ML estimates for possibly hypothetical materials (not simulated directly).

With ML-DD-r²SCANH with spin-orbit coupling, we obtain for RbAg(OH)4 [C2/m] an excess of the smallest direct bandgap over the fundamental bandgap at the DD-r2SCANH level of 0.114 eV. Calculations on CaNiZnAl₂ [I-4m2] with ML-r²SCAN yield a lowest plasmon excitation energy of 13.4 eV. Calculations on Ni₂Pt₉Zn [P4/mmm] with ML-r²SCAN yield a modulus of hydrostatic compression of 246 GPa. Calculations on CaZn₃S₄ [Cm] with ML-r²SCAN shifted to the HSE06 gap yield a direct absorption coefficient at 589 nm of 0.0 per μm. With ML-r²SCAN+U, we obtain for a (10-1) slab of Y₂InCrO₆ [P2₁/c] a predicted surface electronic gap of 1.98 eV. Calculations on Sc₆V₂P₃Se [C2/m] with ML-r²SCAN yield a C66 of 67.2 GPa. Calculations on Ba₂ScTi₅Ga₉AgAu [C2] with ML-r²SCAN yield a solar absorptance of an opaque sample of 44.7 %. With ML-r²SCAN + SOC, we obtain for silver tungsten oxide [C2/c] a CB spin-splitting coefficient α of 0.0000 eV Å.